These calculated values have been blurred a little, so none is exact

Crystal  Space group  System  Method  Transition level ε(-3/-4) measured from the VBM [eV]
HfO2  Pca21  C on O's site next to Sr on Hf's site  approximate HSE06  3.63